Machine-learning estimates, not calculations

At the ML-r2SCAN+rVV10 level, tetragonal WSi₂(001) on bcc Nb(110) shows an ideal work of separation of 4.63 J m⁻².

At the ML-r2SCAN+rVV10 level, P4132 Nb3Al2C(110) on P41212 SiO2(100) (remark: this method failed a lab check: work of separation) shows an ideal work of separation of 2.75 J m⁻².

According to ML-r2SCAN+rVV10, orthorhombic Sc₂Te₃(001) on rhombohedral NaInSe₂(10-14) has an ideal work of separation of 0.41 J m⁻².

According to ML-r2SCAN+rVV10, rhombohedral ScAlCO(01-12) on cubic PbTe(100) has an ideal work of separation of 0.44 J m⁻².

At the ML-r2SCAN+rVV10 level, orthorhombic RuAs₂(101) on cubic SrTiO₃(100) shows an ideal work of separation of 1.02 J m⁻².

According to ML-r2SCAN+rVV10, cubic LaB₆(111) on face-centered cubic Ag(110) has an ideal work of separation of 1.41 J m⁻².

At the ML-r2SCAN+rVV10 level, R-3m Bi4Se3(0001) on P-6m2 TaN(10-10) shows an ideal work of separation of 0.53 J m⁻².

At the ML-r2SCAN+rVV10 level, hexagonal Pt₂Ge(11-21) on tetragonal Hf₅Te₄(110) shows an ideal work of separation of 2.02 J m⁻².

According to ML-r2SCAN+rVV10, Pm-3n Mo3Si(100) on F-43m BAs(100) (remark: this method failed a lab check: work of separation) has an ideal work of separation of 3.23 J m⁻².

According to ML-r2SCAN+rVV10, tetragonal MnGa(001) on orthorhombic BaBr₂(101) (remark: this method failed a lab check: work of separation) has an ideal work of separation of 0.5 J m⁻².

According to ML-r2SCAN+rVV10, P6222 NbGe2(10-10) on Fm-3m ScSb(100) has an ideal work of separation of 1.63 J m⁻².

According to ML-r2SCAN+rVV10, hexagonal Pd₂Si(0001) on fluorite-type PtIn₂(111) has an ideal work of separation of 2.02 J m⁻².